Approximate values from a learned model for known or invented materials:

When amorphous SnTbO3 on top of SiGe3 is calculated with ML-r2SCAN with hybrid band edges (remark: a learned potential made the glass; this method failed a lab check; 4f levels left out), the electron barrier is 0.49 eV.

We ran ML-r2SCAN, without spin-orbit coupling, over all directions on Mg2GeSnN4 (Pmn21) and found that its mean electron mass is 0.221 electron masses.

We ran ML-r²SCAN on monoclinic GaAgGe2O6 (C2/c) (temperature: 300) and found that its mean lattice thermal conductivity with one isotope of each element at 300 K by the Boltzmann equation in r2SCAN is 1.39 W/(m K).

When monolayer indium monoselenide in contact with hafnium nitride (100) is calculated with ML-r2SCAN+rVV10, the unrelaxed work of separation is 2.21 J/m².

We ran ML-r²SCAN on triclinic NaK3Si8O18 (P-1) and found that its mean electron mass is 0.53 electron masses.

We ran ML-r2SCAN with HSE06 band edges on O on S's site in W3Se2S4 (P-3m1) (in the growth that favours it most) (remark: further charges may be stable) and found that its formation energy with Fermi level in mid gap is 0.77 eV.

When hexagonal MoBaGeN4 (P63) is calculated with ML-r²SCAN, the electronic permittivity by r2SCAN is 5.53.

We ran ML-r²SCAN on GaTaO4 (I41/a) (remark: without LO-TO splitting) and found that its top optical phonon is 824 cm⁻¹.

We ran ML-r2SCAN with HSE06 band edges on the Ga2AsP(110)/terbium interface (remark: this method failed a lab check; 4f levels left out) and found that its electron barrier is 0.97 eV.

We ran ML-r2SCAN+rVV10 on tetragonal cadmium selenide (CdSe) (I4/m) and found that its mean electron mass is 0.153 electron masses.

We ran ML-r²SCAN on the In–Bi antisite pair in tetragonal In8BiLa2 (P4/mmm) (charge: 0) and found that its energy to exchange two nearby atoms is 0.38 eV.

We ran ML-r²SCAN on amorphous Nb39In38Na18Zr5 oxide (remark: a learned potential made the glass) and found that its static dielectric constant is 18.1.

When hexagonal Bi3Sc2Mg3La6P2 (P63/mmc) is calculated with ML-r2SCAN+rVV10, the estimated band gap is 0.00 eV.

When Zr(0001) on Al2O3(100) (β-gallia structure) is calculated with ML-r2SCAN+rVV10 with HSE06 band edges, the electron barrier is 1.83 eV.

When Zr2Be6Si4Mo3Ru5 (I4/mmm) is calculated with ML-r²SCAN, the estimated band gap is 0.00 eV.

When a crystalline Ru3ZrN4/amorphous hafnium silicate gate stack, with 4.5 interfacial O atoms per nm² is calculated with ML-r²SCAN (remark: a learned potential made the glass; this method failed a lab check), the effective work function is 5.28 eV.

When trigonal HfNdSb7O19 (P312) is calculated with ML-r²SCAN (remark: without LO-TO splitting), the top optical phonon is 786 cm⁻¹.

We ran ML-r²SCAN on amorphous As52Ti48 oxynitride with 30% N (remark: a learned potential made the glass) and found that its estimated gap with tail states is 1.96 eV.

We ran ML-GGA-PBEsol on tetragonal ErGe2Ni (P4/mmm) and found that its bulk modulus is 114 GPa.

We ran ML-r2SCAN+rVV10 on trigonal Cu3MgO6H6F2 (P-3m1) (for T = 300 K) and found that its isotopically pure lattice thermal conductivity is 6.4 W/(m K).

We ran ML-r²SCAN on a crystalline W3ScN4/amorphous zirconia gate stack (remark: a learned potential made the glass; this method failed a lab check) and found that its effective work function is 3.77 eV.

When nickel carbide (11-23) grown on hexagonal cobalt(0001), coincidence cell 2 is calculated with ML-r2SCAN+rVV10 (remark: this method failed a lab check), the work of separation is 4.49 J/m².

When Os4Po3Se5 (P1) is calculated with ML-r2SCAN+rVV10, the energy of formation is -0.09 eV per atom.

When amorphous Al52Mg31Si11P6 oxide is calculated with ML-r²SCAN (remark: a learned potential made the glass), the static dielectric constant is 7.9.

We ran ML-r²SCAN on a neutral vacant nitrogen site in monoclinic Sr2BN2I (P21/m) (N-rich regime) and found that its defect formation energy is 3.82 eV.

We ran ML-r2SCAN with HSE06 band edges on Fe on Cu's site in Al14Cu3Sb9Te6S2 (I-4m2) (remark: further charges may be stable) and found that its transition level above valence band (+1/0) is 0.69 eV.

We ran ML-HSE06 + spin-orbit coupling on In0.5Ga0.5As0.875P0.125/Hg0.375Cd0.625S0.625Se0.0625Te0.3125 on InAs(110) (remark: this method failed a lab check) and found that its electron barrier from the first layer into the second is 0.10 eV.

We ran ML-PBEsol + spin-orbit coupling on Cu3Sn (P63/mmc) and found that its resistivity at 300 K is 7.1 μΩ cm.

When C2/m TaSb2(20-1) on P-42m AgIn5Se8(001) is calculated with ML-r2SCAN+rVV10 with HSE06 band edges (remark: this method failed a lab check), the electron barrier is 0.27 eV.

We ran ML-r²SCAN on a (211)-oriented cubic Co4Y3Ge4 surface (I-43m) and found that its work function is 3.74 eV.

We ran ML-GGA-PBEsol on trigonal Tc2MoV6 (P-3m1) and found that its energy of formation is -0.25 eV per atom.

We ran ML-r²SCAN on orthorhombic Cd4Zn5Be6N10 (Pca21) and found that its estimated band gap is 0.57 eV.